Estimates for ideal, clean interfaces

surrogate r²SCAN+rVV10 predicts that the LaSb(100)/PtS(001) interface (remark: this method failed a lab check: work of separation) has a separation work of 0.8 J/m^2.